Estimates, from a fitted model

Columns: ML-estimated Young's modulus [GPa]; ML-estimated Debye temperature [kelvin]; ML-estimated bulk modulus [GPa]; ML-estimated formation enthalpy [eV/atom]; ML-estimated highest phonon frequency [cm⁻¹]
Ti$_2$V$_8$B$_9$N | 480 913 258 -0.9 850
Mo$_{0.05}$Ir$_{0.95}$O$_2$ | 250 425 295 -0.9 800
Cr0.03Pt0.97 | 180 240 285 0.00 200
Ba$_{0.92}$Ni$_4$Sb$_{7.06}$Sn$_{4.94}$ | 110 267 84 -0.31 210
YbNa2 | 10 136 10.5 0.02 150
Er$_2$ZnGe$_2$ | 140 318 91 -0.77 240
Ta$_{1.4}$Si$_{1.6}$Ni$_2$ (#136) | 290 421 220 -0.60 480
Fe$_2$Sn$_2$Cu | 150 323 112 0.00 270
Cs$_2$GeP$_2$O$_8$ (#62) | 61 326 38.9 -2.5 1200
Tb$_2$B$_5$F$_{21}$ | 45 318 32.2 -3.5 1100
P$_2$H$_4$S$_7$ | 17 215 9.3 -0.23 2000
Na$_2$Ca$_2$Pb$_4$O$_{11}$ | 120 334 105 -1.7 600
LiTiAlSi2 | 150 563 90 -0.42 450
Nb$_9$S$_{11}$ | 140 355 112 -1.2 420
Cs$_{1.11}$Rb$_{0.89}$ | 2.0 45.4 2.18 -0.06 130
Ti$_3$InBN | 260 534 177 -1.1 710
FeGe$_5$HfNbTiZr | 210 383 146 -0.64 320
Ta$_7$Mn$_6$ | 280 361 203 -0.17 270
B$_3$RuS$_6$ | 55 317 33.7 -0.51 890
N$_{11}$H$_{21}$ (#2) | 19 354 12.5 -0.10 3500
Ba0.92Ni4Sb10.33Sn1.67 | 110 253 77 -0.31 220
Sm2SrAl2S7 | 78 312 59 -2.0 450
Sm2Te7Pb2SO22 | 61 248 44.0 -1.7 900
TiC$_{0.14}$O$_{0.462}$N$_{0.308}$ | 350 723 250 -2.2 640
Ti1.08As0.09Nb0.81Cr4.02 | 220 487 202 -0.06 400
Na3GaBr6 | 18 155 15.5 -1.5 260
Ti$_{5.064}$Ge$_{2.559}$Al$_{0.3582}$Rh$_{0.0189}$ | 200 455 130 -0.67 400
Sc1.16Yb0.84Si2O7 | 200 572 159 -3.5 1100
Ti$_{0.66}$Nb$_{0.3036}$Ta$_{0.0264}$V$_{0.01}$C | 480 829 263 -0.9 690
TaCN$_3$ | 120 368 98 -0.49 2100
Nb$_{0.21}$Fe$_{0.79}$ | 230 405 175 -0.09 330
TiB$_{1.8518}$Al$_{0.1182}$ | 520 1140 234 -1.0 860